| Compound | Symmetry | Case | Method | Remark | Result |
|---|---|---|---|---|---|
| Ru3Hf–amorphous ZrO2 interface | - | - | ML-r²SCAN | a learned potential made the glass | W_sep (unrelaxed) 3.05 J/m² |
| IrTe2/1L GaTe | - | - | ML-r²SCAN+rVV10 | - | Wad (unrelaxed) 0.27 J/m² |
| a-(Ta2O5)0.87(Y2O3)0.13 | - | - | ML-r²SCAN+rVV10 | a learned potential made the glass | mass per unit volume 7.37 g cm⁻³ |
| ZnBeTe2 | I-42d | Be on Zn's site, in the growth that favours it most | ML-r²SCAN+rVV10 with HSE06 band edges | further charges may be stable | E_form (EF at midgap) 0.03 eV |
| hexagonal La2Sc2Ti2S5O5 | P63/m, no. 176 | - | ML-PBEsol | - | rigidity modulus 45.4 GPa |
| trigonal TaTi3(01-14) surface | P3m1, no. 156 | - | ML-r²SCAN | - | ΔE_ads(CO) at the r²SCAN level -3.77 eV |
| orthorhombic Sr3GaN3 | Cmcm, no. 63 | neutral N vacancy defect (v_N), N-rich | ML-r²SCAN | - | ΔEf 1.13 eV |
| Sb (01-12)/1L WSSe (S side down) | - | - | ML-r²SCAN+rVV10 | - | Wad (unrelaxed) 0.35 J/m² |
| LaTa4S8 | C2/m | - | ML-HSE06 | - | estimated electronic band gap 0.00 eV |
| a-Al0.51Ca0.27Ba0.22O0.539N0.478 | - | - | ML-r²SCAN+rVV10 | a learned potential made the glass | mass per unit volume 3.77 g cm⁻³ |
| CrB on H-terminated diamond(111) | - | - | ML-r²SCAN with HSE06 band edges | this method failed a lab check | n-type barrier height 4.75 eV |
| I23 Bi12SiO20(100) on Pbca ZnAs(010) | - | - | ML-r²SCAN+rVV10 | this method failed a lab check | work of separation (WoS) 0.74 J/m² |
| Co7FeAs16 | Fm-3m | As migration by the interstitial mechanism, path: the easiest | ML-r²SCAN on a learned potential's paths | - | migration energy ΔEm 0.78 eV |
| Ti(OH)4 | Fdd2 | - | ML-r²SCAN+U | - | E_form -1.78 eV per atom |
| Ba3Ca on amorphous ZrO2 with 4.5 O/nm² between them | - | - | ML-r²SCAN | a learned potential made the glass | W_sep (unrelaxed) 3.34 J/m² |
| Sr (001) deposited on Fe2P-type Pd2Si (10−11) | - | - | ML-r²SCAN+rVV10 | this method failed a lab check | interfacial cleavage energy 2.02 J/m² |
| Cs2TiBr4F2 | C2/m | - | ML-r²SCAN+rVV10 | - | average electron effective mass 6.2 m_0 |
| tetragonal BaLa2Co2ThO8(102) surface | P4/mmm, no. 123 | - | ML-r²SCAN | - | surface energy 0.95 J/m² |
| In0.0625Al0.6875Ga0.25Sb/GaSb on InP(001) | - | - | ML-HSE06+SOC | this method failed a lab check | valence band offset ΔEv (positive if lower in GaSb) -0.28 eV |
| monoclinic RbAu2O2(31-1) surface | C2/m, no. 12 | - | ML-r²SCAN+rVV10 | - | surface energy 0.49 J/m² |
| largely disordered Y3Ti–amorphous Al2O3 interface | - | - | ML-r²SCAN | a learned potential made the glass; this method failed a lab check | effective work function 3.28 eV |
| rhombohedral CaNi(SeO4)2 | R-3, no. 148 | - | ML-r²SCAN+U and HSE06 | - | static εr 11.6 |
| Sr6Mg2SiGeN8 | Ima2 | - | ML-r²SCAN | without LO-TO splitting | highest optical phonon frequency at Γ 792 cm^-1 |
| CdTe0.25S0.75/InAs interface on a (001) InP substrate | - | - | ML-HSE06+SOC | this method failed a lab check | valence band offset ΔEv (positive if lower in InAs) -0.73 eV |
| Tm3Al5O12 | Pmna | Mg on Tm's site | ML-DD-RSH-CAM | further charges may be stable; 4f levels left out | charge-state transition level (0/-) referenced to the VBM 2.17 eV |
| trigonal DyAlSe3 | P31m, no. 157 | - | ML-r²SCAN+rVV10 | - | B0 32.4 GPa |
| Pb (110)/1L GaTe | - | - | ML-r²SCAN+rVV10 with HSE06 band edges | this method failed a lab check | n-type barrier height 0.43 eV |
| hexagonal CsRhTe2 | P63/mmc, no. 194 | - | ML-HSE06 with spin-orbit coupling where it matters, averaged at 300 K, over all directions | - | average hole effective mass (HSE06) 0.99 m_0 |
| Pb (111) deposited on Ti-terminated 211 MAX-type Ti2GaC (0001) | - | - | ML-r²SCAN+rVV10 | this method failed a lab check | interfacial cleavage energy 2.79 J/m² |
| tetragonal PtS (112) on a cubic CaS (100) substrate, fit 2 | - | - | ML-r²SCAN+rVV10 with HSE06 band edges | - | valence band offset ΔEv (positive if lower in CaS) 1.16 eV |
| orthorhombic CsZnAuS2 | Cmme, no. 67 | - | ML-r²SCAN+rVV10 | - | average electron effective mass 0.44 m_0 |
| cubic Gd8CP6 | Fm-3m, no. 225 | - | ML-r²SCAN, quasi-harmonic to first order | - | mean linear thermal expansion coefficient at 300 K from r2SCAN 9.2 ×10⁻⁶ K⁻¹ |